Estimates, from a fitted model

# ML-estimated volume modulus [GPa]; ML-estimated average atomic volume [Å³]; ML-estimated Debye temperature [K]; ML-estimated room-temperature thermal conductivity [W/(m K)]
Cr1.8Ge0.2SiO4, 120, 10.92, 578, 3.14
Mg2Zn4Sb3As4, 56, 22.7, 264, 1.60
ZrIn4Te4, 26, 31.1, 164, 0.55
ErTlGeTe4, 26, 32.2, 148, 0.477
monoclinic Ba3W2 (C2/m), 21, 38.1, 117, 1.44
nickel(II) chlorate, 28, 13.40, 310, 2.93
SbFe2Al9, 100, 16.07, 449, 8.6
YbN0.658O0.282, 150, 14.29, 351, 4.23
LaNi4Bi12, 64, 26.0, 157, 7.4
ZrSe2O, 58, 19.34, 262, 3.41
EuSr2Sb2, 34, 36.8, 197, 1.93
Rb2PdPt2, 46, 26.9, 151, 23.3
Al0.95F0.05BW, 260, 11.53, 528, 27.4
YOs4P11.52As0.48, 190, 15.39, 508, 6.2
SnH2SeO5, 40, 11.82, 321, 2.65
Cs4Hg2TeCl12, 16, 31.9, 137, 0.328
Mg3Sb1.4925Bi0.4776Ce0.0199Te0.01, 42, 26.5, 205, 1.24
Nb7.1Fe0.9, 190, 17.25, 309, 27.2
Cd2Sn, 46, 25.5, 176, 37.8
Y2InSi2, 80, 21.5, 331, 17.1
La3Fe2S3C4N5, 65, 17.18, 311, 2.51
Gd2Cu5BIr, 120, 15.06, 264, 15.6
K2Al2Bi3, 24, 33.6, 153, 1.40
B0.6O0.4, 90, 9.01, 861, 27.9